Estimates for ideal, clean interfaces

We ran estimated r²SCAN+rVV10 on the Fm-3m NiSi2(111)/P21/c MoO2(100) interface and found that its work of separation is 1.63 J/m2.